Machine-learning estimates, not calculations

When the nearest-neighbour pair of substitutional Au on the Ge site and F on the Ge sublattice in diamond-cubic Ge is calculated with surrogate HSE06 (remark: shallow levels aren't counted), the transition level above valence band (+1/0) is 0.29 eV. We ran ML-predicted HSE06 on the first-neighbour pair formed by the Cd-on-La substitution and the Cr interstitial in hexagonal La2O3 (remark: shallow levels aren't counted) and found that its transition level above valence band (-2/-3) is 4.99 eV. When titanium replacing a boron atom beside potassium replacing a boron atom in h-BN (P63/mmc) is calculated with ML-predicted HSE06 (remark: shallow levels aren't counted), the E(+3/+1) − E_VBM is 0.06 eV. When a Hf atom occupying a Ga lattice site adjacent to a vanadium interstitial defect in zinc-blende gallium(III) phosphide is calculated with ML-predicted HSE06 (remark: shallow levels aren't counted), the triple donor level (3+/2+) above Ev is 0.24 eV. When a complex of antisite Si on the C sublattice and vanadium incorporated on the C sublattice in 4H-SiC is calculated with ML-HSE (remark: shallow levels aren't counted), the transition level above valence band (+2/+1) is 0.51 eV. We ran estimated HSE06 on a nearest-neighbor pair of selenium in place of one nitrogen atom and phosphorus substituting for silicon in β-Si3N4 (P63/m) (remark: shallow levels aren't counted) and found that its 0/-2 charge-state transition energy above the VBM is 4.44 eV. When the I_O-Cr_i complex in α-quartz SiO2 is calculated with ML-estimated HSE06 (remark: shallow levels aren't counted), the ε(+1/0) − E_V is 5.78 eV. When a nearest-neighbor pair of a N_i interstitial and Cd at a Be site in α-BeO is calculated with ML-estimated HSE06 (remark: shallow levels aren't counted), the transition level above valence band (+2/+1) is 1.21 eV.